Task: estimate the ML-r²SCAN+rVV10 result for amorphous As0.21Se0.52S0.27 (remark: a learned potential made the glass).
Answer: modulus of elasticity in tension 12 GPa

Q: What does ML-r²SCAN+rVV10 give for amorphous Ta0.59Al0.34Sr0.07O2.055 (remark: a learned potential made the glass)?
A: The modulus of elasticity in tension is 96 GPa.

Q: What does ML-r²SCAN+rVV10 give for amorphous Al0.88H0.12 (2.310 g/cm3) (remark: a learned potential made the glass)?
A: The modulus of elasticity in tension is 99 GPa.

Q: What does ML-r²SCAN+rVV10 give for amorphous As46Sb10Se44 (remark: a learned potential made the glass)?
A: The modulus of elasticity in tension is 18 GPa.

Task: estimate the ML-r²SCAN+rVV10 result for amorphous Ga0.09Ge0.08Sb0.06Te0.77 (remark: a learned potential made the glass).
Answer: modulus of elasticity in tension 21 GPa

Q: What does ML-r²SCAN+rVV10 give for amorphous Sn0.68Hf0.32O2 (remark: a learned potential made the glass)?
A: The modulus of elasticity in tension is 134 GPa.

Q: What does ML-r²SCAN+rVV10 give for amorphous Al65La23Nb12 oxide (remark: a learned potential made the glass)?
A: The modulus of elasticity in tension is 112 GPa.

Q: What does ML-r²SCAN+rVV10 give for amorphous Ga0.29Se0.5S0.21 (remark: a learned potential made the glass)?
A: The modulus of elasticity in tension is 25 GPa.

Task: estimate the ML-r²SCAN+rVV10 result for amorphous As0.62Te0.18Se0.2 (remark: a learned potential made the glass).
Answer: modulus of elasticity in tension 20 GPa

Q: What does ML-r²SCAN+rVV10 give for amorphous Si79B21 oxynitride with 70% N (remark: a learned potential made the glass)?
A: The modulus of elasticity in tension is 189 GPa.

Task: estimate the ML-r²SCAN+rVV10 result for amorphous aluminum scandium oxynitride (Sc/(Al+Sc) = 0.06, N/(N+O) = 0.15) (remark: a learned potential made the glass).
Answer: modulus of elasticity in tension 169 GPa

Task: estimate the ML-r²SCAN+rVV10 result for amorphous Hf82W18 oxynitride with 40% N (remark: a learned potential made the glass).
Answer: modulus of elasticity in tension 149 GPa

Q: What does ML-r²SCAN+rVV10 give for amorphous Ga0.39Sb0.61 (remark: a learned potential made the glass)?
A: The modulus of elasticity in tension is 47 GPa.

Q: What does ML-r²SCAN+rVV10 give for amorphous Al0.47Ge0.25La0.17Sn0.11O1.68 (remark: a learned potential made the glass)?
A: The modulus of elasticity in tension is 107 GPa.

Q: What does ML-r²SCAN+rVV10 give for melt-quenched amorphous indium boron tantalum tin oxide (B/(In+B+Ta+Sn) = 0.33, Ta/(In+B+Ta+Sn) = 0.17, Sn/(In+B+Ta+Sn) = 0.09) (remark: a learned potential made the glass)?
A: The modulus of elasticity in tension is 93 GPa.

Q: What does ML-r²SCAN+rVV10 give for amorphous Ge0.2Te0.56S0.24 (remark: a learned potential made the glass)?
A: The modulus of elasticity in tension is 19 GPa.